To the reader: each result here is what a machine-learned model estimates the named functional would give, not a calculation or measurement. Some random noise has been added.

The entry for the complex formed by beryllium replacing silicon and a nitrogen interstitial defect (Be_Si–Nᵢ) in 4H-carborundum (No. 186) records the ML-estimated HSE complex binding energy (neutral defects, isolated defects minus complex) as 1.9 eV.
We report the ML-estimated HSE E_bind (isolated defects minus complex) for neutral defects for the (S_i + Al_i) complex in cubic scandium oxide (Ia-3, no. 206) as 5.59 eV.
If you need the E$_{b}$ (positive = bound) for neutral pair from neutral constituents for the C–F complex (C$_{O}$–F$_{i}$) in hexagonal La$_{2}$O$_{3}$, ML-estimated HSE gives 0.25 eV.
Entry for N on O's site next to interstitial Mn in HfO2 (Pca21): ML-estimated HSE binding energy (positive if they attract) (between neutral defects) = 4.56 eV.
Our ML-estimated HSE estimate of the binding energy (> 0 is attractive) for neutral pair from neutral constituents for the La_Ge–Vac_O center in α-quartz germanium oxide is about 4.4 eV.
Note on a Zn interstitial next to a Fe interstitial in zinc(II) selenide: E_bind for neutral pair from neutral constituents (positive means attraction) with ML-estimated HSE is 1.3 eV.
Question: For Co at an interstitial site paired with Fe at an interstitial site in InGaZnO₄ (P2/m, ordered alloy structure), what is the pair binding energy for neutral defects (positive if bound) in ML-estimated HSE? Answer: about 0.61 eV.
ML-estimated HSE predicts the binding energy (positive if they attract) (between neutral defects) for the Sb_S–Vac_S complex in tungstenite (tungsten(IV) sulfide) (P6_3/mmc, #194) to be 0.73 eV.
The ML-estimated HSE data give the E_bind (positive means attraction) for neutral defects for a Se–Cl defect pair (Se_N–Clᵢ) in hexagonal BN as 4.5 eV.
With the ML-estimated HSE functional, the binding energy E_b for neutral defects (isolated defects minus complex) for the complex formed by B in an interstitial position and Ru in an interstitial position in 3C-silicon carbide (F4̄3m) works out to 2.09 eV.
Evaluating the binding energy Eb (positive means attraction) for neutral pair from neutral constituents for a copper atom occupying a calcium lattice site neighboring a boron interstitial defect in cubic calcium difluoride (Fm3̄m) with ML-estimated HSE gives 8.4 eV.
Here the binding energy (positive if they attract) (between neutral defects) for the Cd_Al–Zr_Al pair in wurtzite AlN is given by ML-estimated HSE as about 4.3 eV.
Using ML-estimated HSE, we find that the association energy for neutral defects (positive means attraction) for barium incorporated on the beryllium sublattice paired with carbon incorporated on the oxygen sublattice in bromellite (beryllium oxide) is about 1.6 eV.
